| Formula | Symmetry | System | Theory | Remark | Result |
|---|---|---|---|---|---|
| Ca4MgO5 | I4 | Li on Mg's site, in the growth that favours it most | ML-r²SCAN with HSE06 band edges | further charges may be stable | energy of defect formation with the Fermi level at the gap centre -0.75 eV |
| monolayer GaS on Ti2CCl2 | - | - | ML-r²SCAN+rVV10 with HSE06 band edges | this method failed a lab check | φ_Bn 1.10 eV |
| Pt3Cu4In4Al9Hf12Ba8(100) | P21, #4 | - | ML-DFT-r2SCAN | - | surface energy σ 0.63 J m-2 |
| cubic NaCl(100)/rhombohedral TlErS2(0001) heterojunction | - | - | ML-r²SCAN+rVV10 with HSE06 band edges | 4f levels left out | valence band offset of the film with respect to the substrate -3.57 eV |
| ScTiWC3 | P3m1 | - | ML-DFT-r2SCAN | - | estimated E_gap 0.00 eV |
| Ba8Cu8O19 | P1 | neutral Ba vacancy, Ba-rich | ML-DFT-r2SCAN | - | formation energy E_f 8.04 eV |
| AuPb2Sn2ThSr3 | Immm, #71 | - | ML-DFT-r2SCAN | - | resistivity ρ at 300 K 88 micro-ohm cm |
| Rb2Pd(CN)4 | Imma | - | ML-DFT-r2SCAN | - | effective mass (holes) 2.40 m_e |